Compound  Symmetry  Method  Remark  top zone-centre optical mode [cm^-1]
Ba4HfSn3N8  Pc  ML-r2SCAN+rVV10  without LO-TO splitting  763